Output of a DFT surrogate for materials that may not exist (not calculations).

ML-r²SCAN with HSE06 band edges run on C26H24N6O4 [P-1], F on O's site (remark: further charges may be stable) finished: acceptor ionization energy (0/−) = 2.88 eV
ML-HSE run on AuRbH4 [C2/c], Rb-site Ca (remark: further charges may be stable) finished: acceptor ionization energy (0/−) = 4.33 eV
ML-r²SCAN+rVV10 with HSE06 band edges run on Cd2GeAs4 [Pnma], As monovacancy (remark: further charges may be stable) finished: acceptor ionization energy (0/−) = 0.38 eV
ML-DD-RSH-CAM run on AuSbS2 [P2_1/c], Au monovacancy (remark: further charges may be stable) finished: acceptor ionization energy (0/−) = 0.13 eV
ML-r²SCAN with HSE06 band edges run on AlGaAg2Se4 [I-4], Al-site Mg (remark: further charges may be stable) finished: acceptor ionization energy (0/−) = 0.10 eV
ML-HSE run on CdBeS2 [I-42d], interstitial Be (remark: further charges may be stable) finished: acceptor ionization energy (0/−) = 3.37 eV
ML-DD-RSH-CAM run on GaTaO4 [C2/m], Zn on Ga's site (remark: further charges may be stable) finished: acceptor ionization energy (0/−) = 2.12 eV
ML-r²SCAN with HSE06 band edges run on CaGeO3 [P-1], Ge-site In (remark: further charges may be stable) finished: acceptor ionization energy (0/−) = 1.70 eV